Surrogate-model predictions

Crystal; Symmetry; System; Method; Remark; Result
wurtzite ZnO; P63mc; N on O's site next to interstitial Fe; estimated HSE06; shallow levels aren't counted; (+/2+) CTL above the VBM 1.1 eV
bixbyite yttrium(III) oxide; Ia-3; interstitial Ar diffusion, neutral charge state; ML-predicted r²SCAN; -; migration barrier 1.35 eV
rutile stannic oxide; P4₂/mnm; Nb substituting for Sn adjacent to Nb substituting for Sn; ML-HSE06; -; complex binding energy (energy released on pairing) for neutral defects -0.18 eV
low quartz (silicon dioxide); -; interstitial Cu adjacent to interstitial Cu; ML-predicted HSE06; shallow levels aren't counted; (0/2+) CTL below the CBM 3.67 eV
diamond cubic Si; Fd-3m; As on Si's site next to interstitial Co; ML-estimated HSE06; shallow levels aren't counted; (0/+) CTL above the VBM 0.85 eV
fluorite-type cobalt disilicide; Fm-3m; diffusion of Si-site Nb via Si vacancies; estimated r²SCAN; -; migration barrier 2.05 eV
fluorite calcium fluoride; -; Br substituting for F adjacent to Ge substituting for Ca; surrogate HSE06; -; complex binding energy (energy released on pairing) for Fermi level at the conduction band minimum 1.25 eV
α-quartz GeO2; P3121; Ba on Ge's site next to Si on Ge's site; ML-predicted HSE06; -; complex binding energy (energy released on pairing) for neutral defects 0.73 eV
zinc telluride; -; interstitial Pd diffusion, 2+ charge state; surrogate r²SCAN; -; migration barrier 0.67 eV
zinc-blende SiGe; F-43m; As substituting for Ge adjacent to Sn substituting for Ge, chemically ordered alloy; surrogate HSE06; -; complex binding energy (energy released on pairing) for Fermi level at the conduction band minimum 0.02 eV
4H-silicon carbide; P6₃mc; C interstitial adjacent to interstitial Li; ML-HSE06; -; complex binding energy (energy released on pairing) for Cᵢ⁺ + Liᵢ⁺ -> (Cᵢ-Liᵢ)²⁺ 0.21 eV
wurtzite AlN; P63mc; Re on Al's site next to interstitial Cl; ML-HSE06; shallow levels aren't counted; (0/+) CTL above the VBM 2.98 eV
zinc-blende boron arsenide; F-43m; interstitial Re diffusion, 1- charge state; ML-r²SCAN; -; migration barrier 1.73 eV
gallium(III) nitride; -; interstitial Na adjacent to interstitial Ni; ML-estimated HSE06; -; complex binding energy (energy released on pairing) for Fermi level in the middle of the gap -0.09 eV
germanium; -; substitutional Sn dopant adjacent to a Ge interstitial; surrogate HSE06; -; complex binding energy (energy released on pairing) for neutral defects 0.07 eV
zinc-blende boron nitride; F-43m; interstitial Au diffusion, 1- charge state; surrogate r²SCAN; -; migration barrier 2.67 eV
IGZO; P2/m; Al substituting for In adjacent to Re substituting for In, chemically ordered alloy; ML-HSE06; -; complex binding energy (energy released on pairing) for Al(In)⁰ + Re(In)⁰ -> (Al(In)-Re(In))⁰ 0.03 eV
baddeleyite-type hafnium dioxide; -; Hf interstitial adjacent to interstitial Na; ML-predicted HSE06; -; complex binding energy (energy released on pairing) for Hfᵢ⁺ + Naᵢ⁺ -> (Hfᵢ-Naᵢ)²⁺ -0.04 eV
HfZrO4; Pc; Se on O's site next to Si on Hf's site, an ordered alloy; ML-HSE06; -; complex binding energy (energy released on pairing) for Se(O)⁶⁺ + Si(Hf)⁰ -> (Se(O)-Si(Hf))⁶⁺ 2.94 eV
gallium(III) arsenide; -; Li substituting for Ga adjacent to Zr substituting for Ga; estimated HSE06; -; complex binding energy (energy released on pairing) for Li(Ga)²⁻ + Zr(Ga)⁺ -> (Li(Ga)-Zr(Ga))⁻ 0.66 eV
W; Im-3m; Lu migration by the vacancy mechanism, bcc, on W's site, paired with a vacancy of W; ML-r²SCAN; -; migration barrier 2.06 eV
rutile titania; P4₂/mnm; interstitial Ta diffusion, 5+ charge state; ML-estimated r²SCAN; -; migration barrier 1.36 eV
2H-tungsten disulphide; P6₃/mmc; C substituting for S adjacent to Li substituting for W; ML-HSE06; -; complex binding energy (energy released on pairing) for neutral defects 1.41 eV
bixbyite scandium(III) oxide; -; Zr substituting for Sc adjacent to interstitial Li; estimated HSE06; shallow levels aren't counted; (−/0) CTL above the VBM 5.64 eV
beta-Ga2O3; C2/m; In on Ga's site next to interstitial N; ML-estimated HSE06; shallow levels aren't counted; (+/2+) CTL below the CBM 3.01 eV
antiferrodistortive strontium titanium oxide; -; N substituting for O adjacent to N substituting for O; surrogate HSE06; shallow levels aren't counted; (2−/2+) CTL below the CBM 1.37 eV
corundum (aluminium oxide); -; Sn substituting for Al adjacent to interstitial N; surrogate HSE06; shallow levels aren't counted; (2+/3+) CTL above the VBM 0.99 eV
bixbyite indium sesquioxide; Ia-3; Hf substituting for In adjacent to Ta substituting for In; ML-HSE06; -; complex binding energy (energy released on pairing) for Hf(In)⁺ + Ta(In)²⁺ -> (Hf(In)-Ta(In))³⁺ -0.58 eV
cubic diamond (carbon); -; substitutional Pt dopant adjacent to a substitutional vanadium dopant; surrogate HSE06; -; complex binding energy (energy released on pairing) for neutral defects 2.79 eV
aluminum arsenide; -; interstitial Be diffusion, 2+ charge state; ML-predicted r²SCAN; -; migration barrier 0.56 eV
indium(III) phosphide; -; interstitial W diffusion, neutral charge state; ML-r²SCAN; -; migration barrier 1.23 eV
HfSiO4; I41/amd; As migration by the interstitial mechanism, zircon-type, charge +1; estimated HSE06; -; migration barrier 0.76 eV